# Machine-learning estimates

Formula & Method & Remark & Contact angle [°] \\
\hline
RuAl(110) on ZnAl2O4(001) (spinel structure) & ML-r2SCAN+rVV10 & this method failed a lab check & 126 \\
Hf (0001) in contact with MoC (10−11) & ML-r2SCAN+rVV10 & this method failed a lab check & 8 \\
Mg(0001) on TaN(11−20) (ε-TaN structure) & ML-r2SCAN+rVV10 & this method failed a lab check & 2 \\
Ti (0001) in contact with CuAlO$_{2}$ (01−12) & ML-r2SCAN+rVV10 & this method failed a lab check & 76 \\
Sb (0001) in contact with TaC (001) & ML-r2SCAN+rVV10 & this method failed a lab check & 0 \\
Mo (110) in contact with TiSi (001) & ML-r2SCAN+rVV10 & this method failed a lab check & 77 \\
W (110) in contact with Sr-terminated SrVO$_{3}$ (001) & ML-r2SCAN+rVV10 & this method failed a lab check & 132 \\
Ti(0001) on SrVO3(110) (cubic perovskite structure) & ML-r2SCAN+rVV10 & this method failed a lab check & 59 \\
Pd (001) in contact with β-silicon nitride-structured Si$_{3}$N$_{4}$ (10−10) & ML-r2SCAN+rVV10 & this method failed a lab check & 77 \\
In (101) in contact with SnO$_{2}$ (101) & ML-r2SCAN+rVV10 & this method failed a lab check & 0 \\
W (110) in contact with Ta-terminated tungsten carbide-structured TaN (10−11) & ML-r2SCAN+rVV10 & this method failed a lab check & 75 \\
Pd (001) in contact with Ta-terminated tungsten carbide-structured TaN (0001) & ML-r2SCAN+rVV10 & this method failed a lab check & 0 \\
RuAl(110) on Ta-ended TaN(10−12) (tungsten carbide structure) & ML-r2SCAN+rVV10 & this method failed a lab check & 55 \\
K (110) in contact with Zr-terminated CaZrO$_{3}$ (010) & ML-r2SCAN+rVV10 & this method failed a lab check & 0 \\
Sr(001) on MgO(110) (rock salt structure) & ML-r2SCAN+rVV10 & this method failed a lab check & 3 \\
TiN (001) in contact with NbB (111) & ML-r2SCAN+rVV10 & this method failed a lab check & 72 \\